## Cmc21 Cs2S3(010) on Pmc21 AlGaN2(100) [wurtzite (11-20)]
ML-r2SCAN+rVV10 results
remark: this method failed a lab check
work of separation: 0.63 J/m²